Output of a DFT surrogate (not simulated directly)

[ML-r2SCAN+rVV10 with HSE06 band edges] AgAlSe₂(101) [I4̄2d]/RbDyO₂(0001) [R3̄m] stack (remark: 4f levels left out): valence offset (film less substrate) = -1.6 eV
[ML-r2SCAN] orthorhombic Fe₂C(120) slab [Pnnm]: work function = 4.5 eV
[ML-r2SCAN+rVV10 with HSE06 band edges] La4N2S3 [C2/c], N vacancy, in the growth that favours it most (remark: further charges may be stable): formation energy with Fermi level in mid gap = -0.7 eV
[ML-r2SCAN+rVV10] monoclinic AuInMg₆TmLi [Cm]: energy of formation = -0.3 eV per atom
[ML-r2SCAN+rVV10] bilayer Mg3Fe2O5Br2 (remark: this method failed a lab check): work of separation = 0.28 J/m²
[ML-r2SCAN, averaged at 300 K, over all directions] CdIn2SnO6 [R3]: mean hole mass = 4 mₑ
[ML-r2SCAN with hybrid band edges] a-Nb₀.₈La₀.₂O₁.₅ on GaN (remark: a learned potential made the glass; this method failed a lab check): electron barrier = 0.8 eV
[ML-r2SCAN with HSE06 band edges] PtF4 [Fdd2], Cl on F's site (remark: further charges may be stable): transition level above valence band (+1/0) = 0.3 eV
[ML-r2SCAN with HSE06 band edges] TiCr2 on AlGaN2(10-10) (remark: this method failed a lab check): electron barrier = 1.5 eV
[ML-r2SCAN] cubic SnSe₂O₆ [Pa3̄], temperature: 300: mean lattice thermal conductivity with one isotope of each element at 300 K by the Boltzmann equation in r2SCAN = 2.0 W/(m K)
[ML-r2SCAN+rVV10] triclinic C₂₄H₃₂N₁₀CuO₁₀ [P1̄]: mean electron mass = 27 electron masses
[ML-r2SCAN, quasi-harmonic to first order] cubic Li₂₃Sr₆Si [Fm3̄m]: mean linear thermal expansion at 300 K by r2SCAN = 29 10⁻⁶/K